Estimated by a model fitted to DFT

film of WC-type MoP (101̄0) on post-perovskite CaPtO₃ (011) / ML-estimated r2SCAN+rVV10 (remark: this method failed a lab check: work of separation) / work of separation: 2.4 J/m²
P-3m1 ZrTe2(0001) on P6/mmm TiB2(0001) / ML-estimated r2SCAN+rVV10 / work of separation: 2.2 J/m²
film of cubic YPd₃ (100) on half-Heusler YNiSb (100) / ML-estimated r2SCAN+rVV10 (remark: this method failed a lab check: work of separation) / work of separation: 2.8 J/m²
film of monoclinic ZrTe₃ (001) on perovskite CaSnO₃ (001) / ML-estimated r2SCAN+rVV10 (remark: this method failed a lab check: work of separation) / work of separation: 0.4 J/m²
film of tetragonal VNi₃ (112) on fcc Pt (100) / ML-estimated r2SCAN+rVV10 / work of separation: 5 J/m²
C2/m Ni3Sn4(100) on R-3 Mo3Te4(10-11) / ML-estimated r2SCAN+rVV10 / work of separation: 1.5 J/m²
film of orthorhombic FeAl₃Si₂ (001) on hexagonal NbAu₂ (112̄0) / ML-estimated r2SCAN+rVV10 / work of separation: 3.4 J/m²
film of face-centered cubic Ni (111) on α-BiNbO₄ (110) / ML-estimated r2SCAN+rVV10 (remark: this method failed a lab check: work of separation) / work of separation: 1.6 J/m²